Estimates for ideal, clean interfaces

Within ML-r²SCAN+rVV10, the tetragonal CaHI(001)/cubic GeTe(100) interface is found to have a work of separation of 0.27 J/m². Within ML-r²SCAN+rVV10, I4/mmm Hf3Te2(001) on I-43d Sc4C3(100) (remark: this method failed a lab check: work of separation) is found to have a work of separation of 1.21 J/m². Within ML-r²SCAN+rVV10, Pnma Pt2Ge3(100) on I4/mmm Pr2O2Te(101) (remark: this method failed a lab check: work of separation) is found to have a work of separation of 1.21 J/m². Within ML-r²SCAN+rVV10, the tetragonal Hf3Ge2(110)/fcc Pd(111) interface is found to have a work of separation of 4.71 J/m². Within ML-r²SCAN+rVV10, I4/mmm In(101) on Fm-3m TbTe(100) is found to have a work of separation of 0.83 J/m². the hexagonal Co(0001)/cubic Pd13Te3(111) interface was studied in ML-r²SCAN+rVV10, where its work of separation equals 2.9 J/m². Within ML-r²SCAN+rVV10, I4/mmm NbPd3(001) on F-43m ZrCoBi(100) (remark: this method failed a lab check: work of separation) is found to have a work of separation of 3.48 J/m². the tetragonal W5Si3(101)/tetragonal Ta5Si3(101) interface was studied in ML-r²SCAN+rVV10, where its work of separation equals 5.44 J/m². CuZn(110) on IrSi(011) (MnP structure) was studied in ML-r²SCAN+rVV10 (remark: this method has passed no lab check, and failed one on pairs that react), where its work of separation equals 2.64 J/m². Within ML-r²SCAN+rVV10, the tetragonal SrGa4(112)/rock-salt LiF(100) interface (remark: this method failed a lab check: work of separation) is found to have a work of separation of 0.43 J/m². Within ML-r²SCAN+rVV10, the trigonal NiTe2(0001)/trigonal Ti3O(0001) interface is found to have a work of separation of 2.75 J/m². the tetragonal Zr2Si(001)/hexagonal VB2(10-12) interface was studied in ML-r²SCAN+rVV10, where its work of separation equals 4.45 J/m². I4/mmm Dy2O2Te(103) on R-3m Ca2PI(0001) was studied in ML-r²SCAN+rVV10, where its work of separation equals 0.24 J/m². the hexagonal Cd(10-10)/tetragonal HfO2(101) interface was studied in ML-r²SCAN+rVV10 (remark: this method failed a lab check: work of separation), where its work of separation equals 0.57 J/m². the L21 Co2FeAl(111)/cubic BeS(110) interface was studied in ML-r²SCAN+rVV10 (remark: this method failed a lab check: work of separation), where its work of separation equals 1.32 J/m². Within ML-r²SCAN+rVV10, the cubic TaC(100)/α-ZnAl2S4(100) interface (remark: this method failed a lab check: work of separation) is found to have a work of separation of 0.82 J/m². Within ML-r²SCAN+rVV10, P4/mmm NbRu(101) on P63/mmc TaS2(0001) is found to have a work of separation of 2.47 J/m². Fd-3m PrPt2(100) on P213 PtAl(100) was studied in ML-r²SCAN+rVV10, where its work of separation equals 2.85 J/m². the SnSe(100) (Pnma)/tetragonal CuBSe2(110) interface was studied in ML-r²SCAN+rVV10, where its work of separation equals 0.32 J/m². Within ML-r²SCAN+rVV10, the monoclinic CuAl(001)/orthorhombic CrB(010) interface is found to have a work of separation of 4.93 J/m². Within ML-r²SCAN+rVV10, the cubic RhSi(100)/cubic AgSbF6(110) interface (remark: this method failed a lab check: work of separation) is found to have a work of separation of 0.73 J/m². the cubic ScPt3(100)/rhombohedral Pd20Te7(11-20) interface was studied in ML-r²SCAN+rVV10, where its work of separation equals 3.16 J/m². the TiSi2(010) (Cmcm)/tetragonal Pd4S(001) interface was studied in ML-r²SCAN+rVV10, where its work of separation equals 4.61 J/m². the β-Mo2N(001)/CrB-type TaB(001) interface was studied in ML-r²SCAN+rVV10, where its work of separation equals 4.4 J/m². the δ-UO3(110)/orthorhombic YAlO3(100) interface was studied in ML-r²SCAN+rVV10, where its work of separation equals 1.38 J/m². Pd(001)/MgSiN2(100) was studied in ML-r²SCAN+rVV10 (remark: this method failed its lab check), where its work of separation equals 2.44 J/m². Within ML-r²SCAN+rVV10, the hexagonal Ti2InN(10-10)/delafossite PtCoO2(11-20) interface is found to have a work of separation of 2.46 J/m². Within ML-r²SCAN+rVV10, the cubic KMgF3(100)/trigonal MgBr2(0001) interface is found to have a work of separation of 0.2 J/m². the tetragonal Mo5Ge3(100)/fcc Pt(111) interface was studied in ML-r²SCAN+rVV10, where its work of separation equals 3.65 J/m². Within ML-r²SCAN+rVV10, the fcc Pt(100)/trigonal SrMg2Sb2(0001) interface (remark: this method failed a lab check: work of separation) is found to have a work of separation of 2.87 J/m². Within ML-r²SCAN+rVV10, the D8m V5Si3(100)/cubic PbTe(100) interface (remark: this method failed a lab check: work of separation) is found to have a work of separation of 2.27 J/m². Within ML-r²SCAN+rVV10, I41/amd Sn(100) on Fm-3m CaSe(100) (remark: this method failed a lab check: work of separation) is found to have a work of separation of 0.45 J/m².